GaN covered by Si0.8Dy0.2O1.9 was studied in ML-r²SCAN with hybrid band edges (remark: a learned potential made the glass; this method failed a lab check; 4f levels left out), where its electron barrier equals 3.54 eV.
Within an ML model of a learned potential, melt-quenched amorphous Al0.4Si0.38Sr0.22O1.58 is found to have a density of 3.00 g/cm³.
amorphous Zn58Ge35Sb7 oxide was studied in ML-r²SCAN (remark: a learned potential made the glass), where its static dielectric constant equals 11.4.
The (10-10) facet of rhombohedral Ru7Ti6Pt in R-3 was studied in ML-r²SCAN, where its work function equals 4.10 eV.
the HfSiO4–BaCr interface was studied in ML-r²SCAN (remark: a learned potential made the glass), where its unrelaxed work of separation equals 2.32 J/m².
Hf2N in Fd-3m was studied in ML-r²SCAN, quasi-harmonic to first order, where its mean linear thermal expansion at 300 K by r2SCAN equals 5.3 10⁻⁶/K.
Within ML-r²SCAN, Mo5Rh6Au in Immm is found to have a predicted band gap of 0.00 eV.
Within ML-r²SCAN+U and HSE06, triclinic MnPrGeO5 in P-1 is found to have an electronic permittivity of 4.07.
Within ML-r²SCAN, amorphous Cu95Ta5 oxynitride with 60% N (remark: a learned potential made the glass) is found to have a static dielectric constant of 16.0.
Within ML-r²SCAN+rVV10 with HSE06 band edges, Cmc21 K2Se3(100) on Pnma MoO3(100) is found to have a valence offset (film less substrate) of 2.53 eV.
monoclinic SbBSe3O9 in P2_1/c was studied in ML-HSE06, where its predicted band gap equals 4.80 eV.
Within ML-r²SCAN+rVV10, the MnP-structured IrSi (010)/K (110) interface (remark: this method failed a lab check) is found to have a work of separation of 1.49 J/m².
The point defect Zr_O in monoclinic SrO2 in C2/c was studied in ML-r²SCAN with HSE06 band edges (remark: further charges may be stable), where its transition level above valence band (0/-1) equals 3.49 eV.
Within ML-HSE06+SOC, the junction between AlGaN (Al fraction 0.25) and CdZnO (Cd fraction 0.1875), coherently strained to (0001)-oriented GaN (remark: this method failed a lab check) is found to have a hole barrier from the first layer into the second of -0.36 eV.
Fm-3m Al(100) on R-3m Ca2AsI(10-11) was studied in ML-r²SCAN+rVV10 (remark: this method failed a lab check), where its work of separation equals 0.56 J/m².
The (101) facet of orthorhombic CrO in Pmmn was studied in ML-r²SCAN, where its ionization potential equals 3.45 eV.
cubic V2ZnTe4 in Fd-3m was studied in ML-r²SCAN+rVV10, where its shear modulus equals 25.5 GPa.
cubic Sc2CoO4 in Fd-3m was studied in ML-r²SCAN, where its energy of formation equals -3.08 eV per atom.
The (100) facet of β-ZnB4O7 (from the bulk band edges) was studied in ML-r²SCAN, where its ionization potential equals 10.03 eV.
Within ML-r²SCAN+rVV10, averaged at 300 K, trigonal Al2SeO6 in P321 is found to have a mean hole mass of 4.7 mₑ.
Within ML-r²SCAN, V2O5 in P212121 is found to have a mean electron mass of 2.8 electron masses.
Within ML-r²SCAN+U, monoclinic Ni2MgO4 in Cm is found to have an energy of formation of -1.54 eV per atom.
melt-quenched amorphous Si0.53Al0.4Sr0.07OxNy (N/(N+O) = 0.35) was studied in ML-r²SCAN+rVV10 (remark: a learned potential made the glass), where its density equals 3.00 g/cm³.
the SiO2–largely disordered Fe3Ni interface was studied in ML-r²SCAN (remark: a learned potential made the glass; this method failed a lab check), where its effective work function equals 4.26 eV.